Approximate values: calculated results with some random noise added.

The approximate r2SCAN meta-GGA lowest site segregation energy ΔE_seg for Sc dissolved in Al at 600 K is about -1.12 eV.
Our approximate HSE06 hybrid DFT estimate of the metastable charge-state transition level (2+/1+) under the CBM for the complex formed by C replacing O and Ti replacing Al (C(O)–Ti(Al)) in corundum (aluminum oxide) is about 5.9 eV.
Density functional theory with approximate HSE06 hybrid DFT puts the association energy (isolated defects minus complex) for neutral pair from neutral constituents for the complex formed by Si replacing Al and Y replacing Al (Si(Al)–Y(Al)) in corundum (aluminum oxide) at about 1.01 eV.
Approximate r2SCAN (VASP, on a learned potential's structure, coarse mesh, grain ang: 15, relaxed ang: 10) puts the segregation energy per defect for the C-decorated (10-13) grain boundary of Ru (interstitial site no. 1) at about -0.9 eV.
The approximate HSE06 hybrid DFT result for the Em along [0 1 0] of Co interstitial migration in yttrium trifluoride (YF3) (Pnma, orthorhombic, q=+3) (remark: At the highest saddle the closed shell isn't the lowest electronic state; If the spin changes on the way, to 4 unpaired electrons, the barrier in r2SCAN could be as low as 2.11 eV; If the spin changes on the way, to 4 unpaired electrons, the barrier in HSE06 could be as low as 1.87 eV; If the spin changes on the way, to 2 unpaired electrons, the barrier in r2SCAN in the smaller cell could be as low as 2.62 eV) is about 3.44 eV.
Approximate HSE06 hybrid DFT predicts the association energy (isolated defects minus complex) for EF at the CBM for S on N's site next to Ti on Al's site in wurtzite AlN (P63mc) to be 0.83 eV.
Going by approximate r2SCAN meta-GGA, the charge-state transition level (1+/0) referenced to the VBM for Si on Hf's site next to Zr on Hf's site in monoclinic HfO2 (P21/c) should be 0.01 eV.
In approximate HSE06+SOC, the valence band step from ZnSe0.6875Te0.3125 to Zn0.125Cd0.875S associated with the Zn0.125Cd0.875S/ZnSe0.6875Te0.3125 heterojunction (substrate: CdS(001)) is about -0.88 eV.
